{"formula": "H27C27N7Cl4O9", "sg": "C2", "xc": "ML-r2SCAN+rVV10", "effective mass of electrons [m0]": 14}
{"formula": "GdGeKSe3", "sg": "P2_1/m", "xc": "ML-r2SCAN+rVV10", "effective mass of electrons [m0]": 0.4}
{"formula": "C14H13NO6Zn", "sg": "P-1", "xc": "ML-r2SCAN+rVV10", "effective mass of electrons [m0]": 8}
{"formula": "F6NbTl", "sg": "R-3m", "xc": "ML-r2SCAN meta-GGA", "effective mass of electrons [m0]": 8}
{"formula": "C4La2Mo2O21W", "sg": "Pnma", "xc": "ML-r2SCAN+rVV10", "effective mass of electrons [m0]": 11}
{"formula": "C13H14N6O6", "sg": "P-1", "xc": "ML-r2SCAN+rVV10", "effective mass of electrons [m0]": 9}
{"formula": "N4OSe2Y2", "sg": "C2/c", "xc": "ML-r2SCAN meta-GGA", "effective mass of electrons [m0]": 0.7}
{"formula": "F6KMgMo", "sg": "Imma", "xc": "ML-r2SCAN+U", "effective mass of electrons [m0]": 1.0}
{"formula": "Ca2Cl7CsRb2", "sg": "I4/mmm", "xc": "ML-r2SCAN+rVV10", "effective mass of electrons [m0]": 0.5}
{"formula": "BaNaOSe", "sg": "R3m", "xc": "ML-r2SCAN meta-GGA", "effective mass of electrons [m0]": 0.6}
{"formula": "Cs3KCo4P12O36", "sg": "C2", "xc": "ML-r2SCAN+U", "effective mass of electrons [m0]": 48}
{"formula": "Mg2N24C", "sg": "C222", "xc": "ML-r2SCAN meta-GGA", "effective mass of electrons [m0]": 4}
{"formula": "CrO6TiZr", "sg": "P4_2nm", "xc": "ML-r2SCAN+U", "effective mass of electrons [m0]": 5}
{"formula": "Sc2S2ICl", "sg": "Pmm2", "xc": "ML-r2SCAN+rVV10", "effective mass of electrons [m0]": 1.5}
{"formula": "OsHCl6", "sg": "P-1", "xc": "ML-r2SCAN+rVV10", "effective mass of electrons [m0]": 6}
{"formula": "RbCeC4N4", "sg": "I41/a", "xc": "ML-r2SCAN meta-GGA", "effective mass of electrons [m0]": 33}
{"formula": "NH4In4Br5", "sg": "P-4", "xc": "ML-r2SCAN+rVV10", "effective mass of electrons [m0]": 0.4}
{"formula": "CH3NdO7S", "sg": "P4_1", "xc": "ML-r2SCAN+rVV10", "effective mass of electrons [m0]": 8}
{"formula": "In2N4SiZn", "sg": "P-4m2", "xc": "ML-r2SCAN, without spin-orbit coupling, over all directions", "effective mass of electrons [m0]": 0.18}
{"formula": "Nd2B6O10(OH)4·H2O", "sg": "C2/c", "xc": "ML-r2SCAN+rVV10", "effective mass of electrons [m0]": 1.9}
{"formula": "CaCu3O12Tc4", "sg": "Im-3", "xc": "ML-r2SCAN+U", "effective mass of electrons [m0]": 2.4}
{"formula": "O8P2VZr", "sg": "C2/m", "xc": "ML-r2SCAN+U", "effective mass of electrons [m0]": 2.6}
{"formula": "Hg2Na2S6Si", "sg": "P-42_1m", "xc": "ML-r2SCAN meta-GGA", "effective mass of electrons [m0]": 0.5}
{"formula": "C4H6Cl4Au4N4", "sg": "P2_1/c", "xc": "ML-r2SCAN+rVV10", "effective mass of electrons [m0]": 1.2}
{"formula": "Hf2In2O7", "sg": "Fd-3m", "xc": "ML-r2SCAN, without spin-orbit coupling, over all directions", "effective mass of electrons [m0]": 0.3}
{"formula": "B8Ba4Br3Ga2NaO18", "sg": "P4_2nm", "xc": "ML-r2SCAN+rVV10", "effective mass of electrons [m0]": 0.6}
{"formula": "Ca3CrN4", "sg": "Pnma", "xc": "ML-r2SCAN meta-GGA", "effective mass of electrons [m0]": 2.0}
{"formula": "NaCuAl2Te4", "sg": "Pc", "xc": "ML-r2SCAN+rVV10", "effective mass of electrons [m0]": 0.3}
{"formula": "Cr2F3H15OSi14", "sg": "Cmcm", "xc": "ML-r2SCAN+rVV10", "effective mass of electrons [m0]": 1.8}
{"formula": "LiLuMgN2", "sg": "P3m1", "xc": "ML-r2SCAN, without spin-orbit coupling, over all directions", "effective mass of electrons [m0]": 0.7}
{"formula": "Ba2GeS4", "sg": "Ama2", "xc": "ML-r2SCAN+rVV10", "effective mass of electrons [m0]": 0.7}
{"formula": "AlF6RbV", "sg": "Imma", "xc": "ML-r2SCAN+U", "effective mass of electrons [m0]": 0.6}